Compound & Method & Rigid work of separation [J/m²] \\
\hline
Pd(110)–single-layer ZrS$_{3}$ interface & ML-r²SCAN+rVV10 & 2.2 \\
ZrC(100)–single-layer TiS$_{3}$ interface & ML-r²SCAN+rVV10 & 0.7 \\
Ga(010)–single-layer SnS interface & ML-r²SCAN+rVV10 & 1.0 \\
PtTe$_{2}$–single-layer ZrSe$_{2}$ interface & ML-r²SCAN+rVV10 & 0.3 \\
RhTe$_{2}$–single-layer ZrNCl interface & ML-r²SCAN+rVV10 & 0.2 \\
Pd(111)–single-layer HfSe$_{2}$ interface & ML-r²SCAN+rVV10 & 1.2 \\
Pt(111)–single-layer h-BN interface & ML-r²SCAN+rVV10 & 0.5 \\
AuIn$_{2}$(111)–single-layer PtS$_{2}$ interface & ML-r²SCAN+rVV10 & 0.6 \\